These calculated values have been blurred a little, so none is exact.

The peak energy of the highest guest-atom jump obtained with approximate DFT-HSE06 for N migration by the vacancy mechanism in ZnS (F-43m, zinc-blende, on S's site, paired with a vacancy of S, charge -1) (remark: The lowest form's or the saddle's largest moves, in the smaller cell and then in HSE06, add up to over 0.8 Å, so HSE06's value is less sure) is 3.55 eV.
The approximate DFT-HSE06 value of the pairing energy for neutral pair from neutral constituents (isolated defects minus complex) for the W-F pair (W_Mo–F_S) in 2H-MoS₂ (No. 194) is about -0.01 eV.
Evaluating the energy to move the dopant from the silicon interior to the Si₀.₇₅Ge₀.₂₅ interior for Pb incorporated on Ge or Si sites at the boundary between the Si₀.₇₅Ge₀.₂₅ layer and the underlying Si(001) (at a coverage of 1.69 × 10¹⁴ atoms cm⁻²) (remark: the alloy is an ordered stand-in) with approximate DFT-HSE06 gives about -0.12 eV.
Method: approximate DFT-HSE06; property: charge-state transition level (0/2-) under the CBM; structure: the H-N pair (Hᵢ–N_O) in periclase (MgO); value: 0.6 eV.
The predicted valence band discontinuity ΔE_v (positive if higher in the bottom layer) for MoTeS on PtTeS (remark: this method failed a lab check: barrier for holes), using approximate r2SCAN+rVV10 with HSE06 band edges, is -0.06 eV.
Applied to the Mg-C pair (Mg_Si–C_Si) in beta-Si₃N₄, approximate DFT-HSE06 gives the charge-state transition level (1-/2-) under the CBM as about 3.61 eV.
Modelling the W-C pair (W_In–C_O) in bixbyite In₂O₃ (remark: a level of C_O–W_In may be missing) with approximate DFT-HSE06, one finds that the pairing energy for neutral pair from neutral constituents (isolated defects minus complex) is about 2.85 eV.
Note that the approximate DFT-HSE06 pairing energy for neutral pair from neutral constituents (isolated defects minus complex) for the Sr-Si pair (Sr_Hf–Si_Hf) in m-HfO₂ (remark: the host may rearrange around Si_Hf–Sr_Hf(0); the host may rearrange around Sr_Hf(0)) is 2.50 eV.
The energy of segregation from the silicon interior to the interface obtained with approximate DFT-r2SCAN for aluminum occupying germanium or silicon sites at the interface of silicon grown on (001)-oriented Si₀.₇₅Ge₀.₂₅ (at a coverage of 1.66 × 10¹⁴ atoms cm⁻²) (remark: the alloy is an ordered stand-in) is about -0.16 eV.
Within the approximate r2SCAN+rVV10 with HSE06 band edges approximation, the valence band discontinuity ΔE_v (positive if higher in the film) for a ZnSiN₂(010) (Pna2₁)/InNbO₄(010) (P2/c) stack takes the value 0.80 eV.
